Machine-learning estimates, not calculations

| Compound | Theory | Remark | Work of separation [J/m²] |
|---|---|---|---|
| tetragonal dizirconium silicide (211)/orthorhombic dinickel germanide (001) | estimated r2SCAN+rVV10 | - | 4.05 |
| orthorhombic hafnium disilicide (001)/rhombohedral SrSn2As2(0001) | estimated r2SCAN+rVV10 | - | 0.92 |
| D0a TaNi3(010)/cubic iron rhodium (100) | estimated r2SCAN+rVV10 | - | 4.67 |
| CrB-type tantalum monoboride (111)/hexagonal ZrNi3(10-10) | estimated r2SCAN+rVV10 | - | 4.67 |
| tetragonal copper dialuminide (101)/orthorhombic indium monosulfide (100) | estimated r2SCAN+rVV10 | this method failed a lab check: work of separation | 0.98 |
| δ-ZnCl2(100)/tetragonal krypton difluoride (101) | estimated r2SCAN+rVV10 | - | 0.22 |
| P-421c Pd4Se(100) on Pnma GeSe(001) | estimated r2SCAN+rVV10 | this method failed a lab check: work of separation | 1.91 |
| monoclinic Pt3Si(10-1)/orthorhombic cobalt digermanide (201) | estimated r2SCAN+rVV10 | - | 2.61 |
| Be(0001) on VN(001) (rock salt structure) | estimated r2SCAN+rVV10 | this method has passed no lab check, and failed one on pairs that react | 1.65 |
| cubic carbon(111)/hexagonal gallium nitride (0001)A | estimated r2SCAN+rVV10 | - | 1.62 |
| α-Pt2Si(100)/cubic YPt3(110) | estimated r2SCAN+rVV10 | - | 4.38 |
| orthorhombic cobalt monoboride (110)/tetragonal bismuth oxychloride (001) | estimated r2SCAN+rVV10 | this method failed a lab check: work of separation | 0.67 |
| Pnma NiSi(111) on Im-3m Cr(110) | estimated r2SCAN+rVV10 | - | 4.46 |
| F-43m BAs(110) on C2/c Nb2O5(001) | estimated r2SCAN+rVV10 | - | 0.96 |
| potassium(110) in contact with vanadium monoboride (111) | estimated r2SCAN+rVV10 | this method has passed no lab check, and failed one on pairs that react | 1.09 |
| Fm-3m Cu(111) on Fmmm Cs2P3(100) | estimated r2SCAN+rVV10 | this method failed a lab check: work of separation | 0.91 |